Machine-learning estimates, not calculations

Q: What does ML-estimated r2SCAN+rVV10 give for ZnGa2Se4 (100) on top of MgS (100)?
A: The interfacial work of separation is 0.19 J/m2.

Task: estimate the ML-estimated r2SCAN+rVV10 result for Ti5Si4 (001) on top of FePd (001).
Answer: interfacial work of separation 4.55 J/m2

Q: What does ML-estimated r2SCAN+rVV10 give for La2O2S (01-11) on top of RbTbSe2 (10-11)?
A: The interfacial work of separation is 0.75 J/m2.

Q: What does ML-estimated r2SCAN+rVV10 give for PtO2 (010) on top of MgWO4 (010)?
A: The interfacial work of separation is 0.71 J/m2.

Task: estimate the ML-estimated r2SCAN+rVV10 result for P63/mmc Zr2InN(0001) on P-3m1 Tm2O2S(0001) (remark: this method failed a lab check: work of separation).
Answer: interfacial work of separation 2.75 J/m2

Q: What does ML-estimated r2SCAN+rVV10 give for Nb (110) on top of CaCd2Sb2 (0001) (remark: this method failed a lab check: work of separation)?
A: The interfacial work of separation is 1.94 J/m2.

Task: estimate the ML-estimated r2SCAN+rVV10 result for ZrPtGe (100) on top of YMg (110).
Answer: interfacial work of separation 2.91 J/m2

Task: estimate the ML-estimated r2SCAN+rVV10 result for the Pt3Sn (111)–ThO2 (111) (fluorite structure) interface (remark: this method failed a lab check: a work of adhesion's change between two substrates).
Answer: interfacial work of separation 1.02 J/m2

Task: estimate the ML-estimated r2SCAN+rVV10 result for P-3m1 Sm2O2S(0001) on I-42d CdGeAs2(110).
Answer: interfacial work of separation 0.7 J/m2

Q: What does ML-estimated r2SCAN+rVV10 give for NdSb (100) on top of SiC (110) (F-43m) (remark: this method failed a lab check: work of separation)?
A: The interfacial work of separation is 1.92 J/m2.

Q: What does ML-estimated r2SCAN+rVV10 give for Bi2MgO6 (110) on top of ZnAl2S4 (110)?
A: The interfacial work of separation is 1.58 J/m2.

Task: estimate the ML-estimated r2SCAN+rVV10 result for the Hf (0001)–C (111) (diamond structure) interface (remark: this method failed its lab check).
Answer: interfacial work of separation 3.1 J/m2

Q: What does ML-estimated r2SCAN+rVV10 give for Zr (10-11) on top of PtSi (100)?
A: The interfacial work of separation is 4.23 J/m2.

Q: What does ML-estimated r2SCAN+rVV10 give for ThTe (110) on top of ZrOS (110) (remark: this method failed a lab check: work of separation)?
A: The interfacial work of separation is 1.77 J/m2.

Q: What does ML-estimated r2SCAN+rVV10 give for the Rh (111)–TiC (001) (rock salt structure) interface (remark: this method has passed no lab check, and failed one on pairs that react)?
A: The interfacial work of separation is 3.63 J/m2.

Q: What does ML-estimated r2SCAN+rVV10 give for CuTe (001) on top of hexagonal ZnS (10-10) [4H polytype] (remark: this method failed a lab check: work of separation)?
A: The interfacial work of separation is 0.26 J/m2.

Task: estimate the ML-estimated r2SCAN+rVV10 result for As (0001) on top of MoSe2 (0001) (remark: this method failed a lab check: work of separation).
Answer: interfacial work of separation 0.32 J/m2

Task: estimate the ML-estimated r2SCAN+rVV10 result for FeB (001) on top of TiN (100).
Answer: interfacial work of separation 2.48 J/m2

Task: estimate the ML-estimated r2SCAN+rVV10 result for Cu2CdSnTe4 (001) on top of CsGeI3 (11-20).
Answer: interfacial work of separation 0.19 J/m2

Task: estimate the ML-estimated r2SCAN+rVV10 result for MnSb (10-10) on top of Ta2C (10-10).
Answer: interfacial work of separation 3.19 J/m2

Q: What does ML-estimated r2SCAN+rVV10 give for Pm-3m FeCo(110) on I-42d CuBS2(101) (remark: this method failed a lab check: work of separation)?
A: The interfacial work of separation is 2.07 J/m2.

Task: estimate the ML-estimated r2SCAN+rVV10 result for Ni (110) on top of Ti3InN (100).
Answer: interfacial work of separation 4.19 J/m2

Q: What does ML-estimated r2SCAN+rVV10 give for Pd3B (010) on top of RhF3 (01-12) (remark: this method failed a lab check: work of separation)?
A: The interfacial work of separation is 1.79 J/m2.

Task: estimate the ML-estimated r2SCAN+rVV10 result for CuAlTe2 (001) on top of MoO3 (100).
Answer: interfacial work of separation 0.16 J/m2

Task: estimate the ML-estimated r2SCAN+rVV10 result for PrHg (100) on top of LaZn (110).
Answer: interfacial work of separation 1.92 J/m2

Task: estimate the ML-estimated r2SCAN+rVV10 result for Ta2N (0001) on top of ThSe2 (001) (remark: this method failed a lab check: work of separation).
Answer: interfacial work of separation 2.57 J/m2

Q: What does ML-estimated r2SCAN+rVV10 give for P3221 SiO2(01-11) on Pnma P2O5(100)?
A: The interfacial work of separation is 0.29 J/m2.

Task: estimate the ML-estimated r2SCAN+rVV10 result for Sn (101) on top of Rb2Te (111) (remark: this method failed a lab check: work of separation).
Answer: interfacial work of separation 0.33 J/m2

Q: What does ML-estimated r2SCAN+rVV10 give for Ti3SiC2 (0001) on top of ErMg (110)?
A: The interfacial work of separation is 3.49 J/m2.

Task: estimate the ML-estimated r2SCAN+rVV10 result for VNi3 (101) on top of CaBr2 (010) (remark: this method failed a lab check: work of separation).
Answer: interfacial work of separation 0.93 J/m2

Q: What does ML-estimated r2SCAN+rVV10 give for Pm-3m YbPd(111) on Fm-3m Au(110)?
A: The interfacial work of separation is 2.92 J/m2.

Q: What does ML-estimated r2SCAN+rVV10 give for Al (110) on top of trigonal SiO2 (10-11) (remark: this method failed a lab check: work of separation)?
A: The interfacial work of separation is 2.15 J/m2.